Task: estimate the ML-r²SCAN result for hexagonal DyGaIn [P6₃/mmc].
Answer: Young's modulus E 115 GPa

Task: estimate the ML-r²SCAN result for monoclinic La₂Ag₃Zn₂ [C2/m].
Answer: bulk modulus divided by modulus of rigidity 3.6